Machine-learning estimates, not calculations

The sulfur–cadmium complex (SO–CdHf) in monoclinic HfO$_2$ was studied in ML-estimated HSE06 (remark: shallow levels aren't counted), where its transition level below conduction band (+2/0) equals 3.48 eV.

The carbon–phosphorus complex (C$_{\mathrm{i}}$–P$_{\mathrm{Si}}$) in low quartz (O$_2$Si) was studied in estimated HSE06 (remark: shallow levels aren't counted), where its transition level below conduction band (+1/0) equals 3.78 eV.

Within ML-HSE06, Cd on Al's site next to N on O's site in θ-Al2O3 (C2/m) (remark: shallow levels aren't counted) is found to have a transition level below conduction band (+2/0) of 5.15 eV.